Machine-learning estimates, not calculations

CsCl-type TiTc(100)/fluorite-type PtIn₂(110) junction; surrogate r²SCAN+rVV10; work of separation 2.91 J/m²
cubic Ir₃Ge₇(100)/orthorhombic V₃B₄(001) junction; surrogate r²SCAN+rVV10; work of separation 3.7 J/m²
trigonal MgBr₂(0001)/rhombohedral ScCl₃(0001) junction; surrogate r²SCAN+rVV10; work of separation 0.21 J/m²
Cu3Au(111) on BaWO4(001) (scheelite structure); surrogate r²SCAN+rVV10 (remark: this method failed a lab check: a work of adhesion's change between two substrates); work of separation 0.58 J/m²
Li(110) on GeO2(0001) (quartz structure); surrogate r²SCAN+rVV10 (remark: this method failed a lab check: a work of adhesion's change between two substrates); work of separation 2.35 J/m²
trigonal SrMg₂As₂(101̄1)/wurtzite-stannite Cu₂HgSiSe₄(010) junction; surrogate r²SCAN+rVV10; work of separation 0.6 J/m²
monoclinic Cu₂SiS₃(010)/hexagonal K₃Bi(101̄1) junction; surrogate r²SCAN+rVV10; work of separation 0.78 J/m²
D0a Cu₃Al(100)/trirutile ZnSb₂O₆(101) junction; surrogate r²SCAN+rVV10 (remark: this method failed a lab check: work of separation); work of separation 1.87 J/m²
cubic NbC(100)/cubic BeS(100) junction; surrogate r²SCAN+rVV10 (remark: this method failed a lab check: work of separation); work of separation 1.09 J/m²
loellingite FeAs₂(001)/wurtz-stannite Cu₂MgSiSe₄(010) junction; surrogate r²SCAN+rVV10; work of separation 0.84 J/m²
orthorhombic HfTe₅(010)/tetragonal MoSi₂(101) junction; surrogate r²SCAN+rVV10; work of separation 0.7 J/m²
hexagonal Mg(0001)/cubic Rb₃AuO(110) junction; surrogate r²SCAN+rVV10 (remark: this method failed a lab check: work of separation); work of separation 0.23 J/m²
orthorhombic IrGe(011)/face-centered cubic Rh(100) junction; surrogate r²SCAN+rVV10; work of separation 3.64 J/m²
Fm-3m Co2MnSi(110) on I4/mcm Ta2B(101); surrogate r²SCAN+rVV10; work of separation 4.44 J/m²
orthorhombic OsP₂(010)/orthorhombic Sr₃P₄(110) junction; surrogate r²SCAN+rVV10; work of separation 1.17 J/m²
hexagonal Tc(101̄1)/cubic PtSn₂(110) junction; surrogate r²SCAN+rVV10; work of separation 3.2 J/m²